Estimates, from a fitted model

# ML-estimated Poisson coefficient; ML-estimated Debye temperature Θ_D [kelvins]
Ag2S0.97Se0.03, 0.42, 149
PPt<sub>2</sub>IO<sub>4</sub> (space group Ama2), 0.30, 214
KV<sub>3.6</sub>P<sub>0.4</sub>Ag<sub>11</sub>O<sub>16</sub>, 0.40, 211
auric iodide (AuI<sub>3</sub>) (space group P2<sub>1</sub>/c), 0.28, 105
Ba<sub>0.85</sub>Ge<sub>0.15</sub>Se, 0.27, 202
Ti0.71Ir0.29O2, 0.32, 563
SnRbI<sub>5</sub>, 0.28, 95.5
La<sub>3</sub>Pd<sub>1.89</sub>Si<sub>6.86</sub>F<sub>0.14</sub>, 0.28, 375
Ga<sub>2</sub>Cr, 0.27, 330
Zr<sub>1.35</sub>Ni<sub>2</sub>Pb<sub>1.65</sub>, 0.31, 264
PbNiTi, 0.30, 323
Ga<sub>2</sub>Mg<sub>3</sub>Si<sub>3</sub>O<sub>12</sub> (space group Ia-3d), 0.29, 696
CoAlSb<sub>2</sub>, 0.27, 327
Mg<sub>0.92</sub>Ni<sub>4</sub>P<sub>2.71</sub>Sn<sub>9.29</sub>, 0.30, 277
Tc<sub>0.3</sub>Ir<sub>0.7</sub> (space group P6<sub>3</sub>/mmc), 0.26, 440
Sn0.7Ni4Sb11.3, 0.28, 257